Surrogate-model predictions

[ML-estimated r2SCAN+rVV10] IrSi(011) with a ZrTe2(0001) overlayer: work of separation per unit area = 0.68 J/m²